crystal & space group & system & method & remark & result \\
\hline
60GeO2-21.1TeO2-13.7SiO2-5.3La2O3 glass (mol%) & - & - & ML-r2SCAN with HSE06's shift & a learned potential made the glass; this method failed a lab check & estimated band gap energy by the Tauc method 4.48 eV \\
MnRh gate on a-Al2O3 & - & - & ML-r2SCAN meta-GGA & a learned potential made the glass & unrelaxed work of adhesion 1.53 J/m² \\
Sr4InSi & C2/c & In migration by the interstitial mechanism, path: the easiest & ML-r2SCAN on a learned potential's paths & - & barrier height for migration 0.54 eV \\
AcO(NO3) & P-62c & - & ML-r2SCANh & without LO-TO splitting & top zone-centre optical mode 1588 cm-1 \\
monoclinic Zn4BeO5 & Pm & - & ML-r2SCAN meta-GGA & - & effective mass of holes 1.86 m_0 \\
GaAs/Al0.375Ga0.625P on AlP0.375Sb0.625(001) & - & - & ML-HSE06 + spin-orbit coupling & this method failed a lab check & ΔEc (Al0.375Ga0.625P relative to GaAs) 0.14 eV \\
monoclinic BaYTe2F & C2/m & - & ML-r2SCAN+rVV10 & - & electron effective mass 0.44 m_0 \\
β-(Al0.375Ga0.625)2O3–β-Al1.25In0.5Ga0.25O3 heterointerface, coherently strained to (001)-oriented β-Al0.5Ga1.5O3 & - & - & an ML model of a dielectric-dependent hybrid + spin-orbit coupling & this method failed a lab check & ΔEc (β-Al1.25In0.5Ga0.25O3 relative to β-Al0.75Ga1.25O3) -0.24 eV \\
antimony (0001) coating on disilicon dinitride oxide (110) & - & - & ML-r2SCAN+rVV10 with HSE06 band edges & - & n-SBH 4.26 eV \\
trigonal Pu2O2Tc & P-3m1 & - & ML-r2SCAN meta-GGA & - & modulus of rigidity 57 GPa \\
yttrium phosphate (100)/TcP3 (100) interface & - & - & ML-r2SCAN+rVV10 & this method failed a lab check & ideal work of separation (W_sep) 0.69 J/m² \\
rhombohedral Zn7Ni8SnO16(10-14) surface & R-3m & - & ML-RPBE & - & adsorption energy of atomic nitrogen at the GGA-RPBE level 1.36 eV \\
NaGa2AsSe2 & I-4m2 & - & ML-r2SCAN and r2SCAN+rVV10 & - & εs 10.1 \\
triclinic As6Se2O15 & P-1 & Cl substitutional on O & an ML model of the study of a defect (r2SCAN, against HSE06's band edges) & further charges may be stable & formation energy of the defect with the Fermi level at mid-gap, under growth conditions that favour it 1.70 eV \\
orthorhombic Sc5HfCo6 & Cmmm & - & ML-r2SCAN meta-GGA & - & ωp 4.19 eV \\
tetragonal CoNi9Cu2 & P4/mmm & Ni_i migration, path: the easiest & ML-r2SCAN on a learned potential's paths & - & barrier height for migration 0.26 eV \\
gold (111) deposited on scandium tantalate (110), coincidence cell 2 & - & - & ML-r2SCAN+rVV10 with HSE06 band edges & this method failed a lab check & n-SBH 2.57 eV \\
antimony (0001) coating on YLF (112) & - & - & ML-r2SCAN+rVV10 with HSE06 band edges & - & n-SBH 4.32 eV \\
monoclinic Mg4Si4P7N & P21 & - & ML-HSE06 hybrid DFT & - & estimated energy gap 2.40 eV \\
Ti15Cu3Ir20Rh2 & Cm & - & ML-r2SCAN meta-GGA & - & enthalpy of formation -0.84 eV/atom \\
Y16Bi15CuO48 & P1 & - & ML-r2SCAN meta-GGA & - & enthalpy of formation -2.50 eV/atom \\
monoclinic V3CrS20 & P21/c & - & ML-r2SCAN+D4 & - & enthalpy of formation -0.49 eV/atom \\
triclinic Ca6La11YP3Pd3 & P1 & - & ML-r2SCAN meta-GGA & - & estimated energy gap 0.00 eV \\
gallium arsenide–ZnSeTe (Te content 18.75%) heterointerface, coherently strained to (001)-oriented GaAs & - & - & ML-HSE06 + spin-orbit coupling & this method failed a lab check & ΔEv (GaAs relative to ZnSe0.8125Te0.1875) 0.54 eV \\
hexagonal HfRh6Ge6 & P6/mmm & - & ML-DFT (PBEsol) & - & ρ(300 K) 39.7 μΩ-cm \\
amorphous As77Mg23 oxynitride with 14% N & - & - & ML-r2SCAN meta-GGA & a learned potential made the glass & formation energy per atom -1.86 eV/atom \\
triclinic Ca2AlIn2SbTe5 & P-1 & - & ML-r2SCAN+rVV10 & - & estimated energy gap 1.05 eV \\
InGaAs (In content 37.5%)–AlGaAs (Al content 18.75%) heterointerface, coherently strained to (110)-oriented AlAs0.4375Sb0.5625 & - & - & ML-HSE06 + spin-orbit coupling & this method failed a lab check & ΔEv (In0.375Ga0.625As relative to Al0.1875Ga0.8125As) 0.02 eV \\
orthorhombic AgHg2GaS4(100) surface & Pmn21 & - & ML-r2SCAN meta-GGA & - & E_surf 0.26 J/m² \\
Ru(0001) on Sr2TiO4(001) (K2NiF4 structure) & - & - & ML-r2SCAN+rVV10 with HSE06 band edges & - & n-SBH 0.83 eV \\
monoclinic BaLa2WO7 & P21/c & - & ML-r2SCAN meta-GGA & - & isotropic average of the lattice thermal conductivity tensor at 300 K without isotopic disorder (phonon Boltzmann equation, r2SCAN meta-GGA) 2.13 W m⁻¹ K⁻¹ \\
a-Sc2O3 deposited on gallium nitride & - & - & ML-r2SCAN with hybrid band edges & a learned potential made the glass; this method failed a lab check & CBO (Sc2O3 relative to GaN) 1.66 eV \\